Neural-network predictions for materials that may not exist

We ran ML-r2SCAN+rVV10 on Ca4MgCdTe2Se4 in C2 and found that its effective hole mass is 0.78 m_0.
We ran ML-HSE06 + SOC on the GaSb0.3125As0.6875/In0.625Al0.375As0.5625P0.4375 heterojunction on a (001) In0.625Al0.375As substrate (remark: this method failed a lab check) and found that its valence band offset Ev(GaAs0.6875Sb0.3125) − Ev(In0.625Al0.375As0.5625P0.4375) is 0.67 eV.
We ran ML-HSE06 on Sr2Bi2O2Se3 in C2/m and found that its electronic dielectric constant is 8.2.
We ran ML-r2SCAN+rVV10 on a face-centered cubic Pt(110)/tetragonal Cs2HgO2(001) stack (remark: this method failed a lab check) and found that its work of separation W_sep is 0.84 J/m².